At the ML-r2SCAN level, Y5Ge3 on diamond(001) shows an interfacial energy of 3.54 J m⁻².
At the ML-r²SCAN with HSE06's shift level, melt-quenched amorphous bismuth-germanium-selenium (20 at.% Bi, 16 at.% Ge and 64 at.% Se) (remark: a learned potential made the glass; this method failed a lab check) shows a predicted optical band gap (Tauc) of 1.56 eV.
According to ML-r²SCAN+rVV10, the tetragonal Pr₂BeC₂ (110) surface (I4/mmm, #139) has a surface energy per unit area of 1.10 J m⁻².
At the ML-r2SCAN level, In₂AsP(110) covered by cobalt distannide shows an interfacial energy of 0.64 J m⁻².
At the ML-r²SCAN+rVV10 level, melt-quenched amorphous Si₂₉.₄Al₃.₁B₁.₇O₆₅.₉ (remark: a learned potential made the glass) shows a ΔE_f of -2.96 eV per atom.
At the ML-r2SCAN level, the monoclinic NdNbO₄ (010) surface (P2/c, #13) (remark: 4f levels left out) shows a valence band maximum below the vacuum level of 7.40 eV.
According to ML-r²SCAN with HSE06 band edges, Sn on Zr's site in Zr3SnO8 (Ia-3) (remark: further charges may be stable) has an ε(0/-) − E_v of 4.40 eV.
According to ML-r²SCAN on a learned potential's paths, diffusion of interstitial O in orthorhombic Sn₂O (Imma, #74) (path: the easiest) has an activation energy for migration of 0.61 eV.